Rough figures, taken from calculations and perturbed at random.

The value we adopt for the approximate HSE06 transition level below conduction band (+4/+3) of the N_O–N_O center in zircon (ZrSiO4) (remark: N_O–N_O(+4) may not be converged; the host may rearrange around N_O–N_O(+3); the host may rearrange around N_O–N_O(+4)) is about 5.43 eV.
What does approximate r2SCAN (Ansatz, relaxing) give for the segregation energy per defect of the Mo Σ3(111) GB with two O interstitials (sites 2 and 3)? about -2.34 eV.
Note that the approximate r2SCAN+rVV10 with HSE06 band edges electron barrier from the lower sheet into the upper for monolayer MoTe2 stacked on monolayer phosphorene is about -0.1 eV.
[approximate HSE06] The migration barrier (in all three dimensions) for In migration by the vacancy mechanism in ZnTe (F-43m, zinc-blende, on Zn's site, paired with a vacancy of Zn, charge -1) is 1.61 eV.
For S on O's site in monoclinic HfO2 (P21/c), the metastable transition level below conduction band (+5/+4) expected from approximate HSE06 is about 5.30 eV.
Turning to a TaSn2/ZnSe (001) stack (remark: this method failed its lab check), the approximate r2SCAN with HSE06 band edges electron barrier amounts to about 0.81 eV.
Result for the point defect Va_O in cubic CeO2 (remark: a lower state of v_O(+1) may be missing), approximate HSE06 level, transition level above valence band (+2/+1): about 2.72 eV.
The predicted valence band offset (Si0.75Ge0.25 less Si) for the interface of Si0.75Ge0.25 on Si(001) (remark: the alloy is an ordered stand-in), using approximate r²SCAN, is 0.2 eV.
If you need the migration barrier (along [0 0 1]) for Pt migration by the interstitial mechanism in Si2N2O (Cmc21, orthorhombic, charge 0), approximate r²SCAN gives about 0.62 eV.
Turning to the Si1−xGex (x = 0.0625)–Si1−xGex (x = 0.40625) heterointerface, coherently strained to (001)-oriented Si, the approximate HSE06 + spin-orbit coupling hole barrier from the first layer into the second amounts to about -0.6 eV.
Within the approximate r²SCAN approximation, the migration barrier (in all three dimensions) for Ta migration by the interstitial mechanism in Y3Al5O12 (Ia-3d, garnet, charge +2, unpaired electrons: 1) (remark: By the program's test, r2SCAN's top is a crossing of two electronic states, and not a smooth saddle) takes the value about 1.6 eV.
According to approximate r2SCAN (Ansatz, on VASP's structure, k points: 4, spin orbit: False), the segregation energy from the bulk for Sn for Si in plane 4 (site 1, with 4 Si as neighbours) at a contact of amorphous Ti0.50Si0.50 on Si, sample 14 equals about -0.2 eV.
Note on the Va_C–O_C center in C (Fd-3m): binding energy (positive if they attract) (O_C(0) + v_C(0) → O_C–v_C(0)) with approximate HSE06 is about 5.4 eV.
In this work, the migration barrier (in all three dimensions) for the S–vacancy pair moving on the O sublattice in Y3Al5O12 (Ia-3d, garnet, 2+ charge state) at the approximate r²SCAN level is 2.19 eV.
The approximate r²SCAN prediction for the top of the highest hop in which the guest moves of the B–vacancy pair moving on the Sc sublattice in Sc2O3 (Ia-3, bixbyite, 3- charge state) is about 1.84 eV.
Next is Zn on Cu's site next to a vacancy of O in Cu2O (Pn-3m), where approximate HSE06 puts the binding energy (positive if they attract) (between neutral defects) at about 0.0 eV.
